Surrogate-model predictions

Within ML-predicted r2SCAN+rVV10, Rh(111) on WSi2(110) (molybdenum disilicide structure) (remark: this method has passed no lab check, and failed one on pairs that react) is found to have an interface separation energy of 4.92 J m-2.